Estimates for ideal, clean interfaces

At the ML-r2SCAN+rVV10 level, rock-salt potassium iodide (100) on tetragonal barium tungstate (001) shows an ideal work of separation of 0.3 J/m².
At the ML-r2SCAN+rVV10 level, tetragonal zirconium silicon sulfide (001) on Pu2C3-type yttrium sesquicarbide (100) shows an ideal work of separation of 1.5 J/m².
According to ML-r2SCAN+rVV10, cubic BaNbO3(100) on cubic YZn(100) has an ideal work of separation of 2.15 J/m².
At the ML-r2SCAN+rVV10 level, Cmcm V2B3(010) on Pnma LaLuO3(100) (remark: this method failed a lab check: work of separation) shows an ideal work of separation of 2.03 J/m².
According to ML-r2SCAN+rVV10, L12 ScRh3(110) on rock-salt potassium fluoride (100) (remark: this method failed a lab check: work of separation) has an ideal work of separation of 0.82 J/m².
According to ML-r2SCAN+rVV10, cubic YPd3(100) on tetragonal MnPd(110) has an ideal work of separation of 3.38 J/m².
At the ML-r2SCAN+rVV10 level, rock-salt terbium arsenide (100) on monoclinic tantalum diantimonide (20-1) shows an ideal work of separation of 0.84 J/m².
According to ML-r2SCAN+rVV10, orthorhombic Si2CN4(100) on sillenite bismuth silicon oxide (100) has an ideal work of separation of 1.37 J/m².
According to ML-r2SCAN+rVV10, cubic rhodium silicide (111) on β-Ag2MoO4(111) (remark: this method failed a lab check: work of separation) has an ideal work of separation of 1.45 J/m².
At the ML-r2SCAN+rVV10 level, cubic iridium(110) on hexagonal Sc5Si3(0001) shows an ideal work of separation of 5.55 J/m².
According to ML-r2SCAN+rVV10, L21 Co2FeAl(110) on orthorhombic ZrGeTe4(010) (remark: this method failed a lab check: work of separation) has an ideal work of separation of 1.06 J/m².
At the ML-r2SCAN+rVV10 level, I4/mcm Fe2B(101) on R-3c Zr3O(11-23) shows an ideal work of separation of 4.17 J/m².
According to ML-r2SCAN+rVV10, fcc cobalt(100) on pyrochlore bismuth iridate (100) has an ideal work of separation of 2 J/m².
At the ML-r2SCAN+rVV10 level, cubic vanadium dihydride (111) on cubic rubidium calcium fluoride (110) (remark: this method failed a lab check: work of separation) shows an ideal work of separation of 0.66 J/m².
According to ML-r2SCAN+rVV10, the interface between barium(110) and rock salt-structured titanium nitride (001) (remark: this method has passed no lab check, and failed one on pairs that react) has an ideal work of separation of 0.93 J/m².
According to ML-r2SCAN+rVV10, tetragonal NbPd3(112) on cubic zinc sulfide (110) (remark: this method failed a lab check: work of separation) has an ideal work of separation of 1.75 J/m².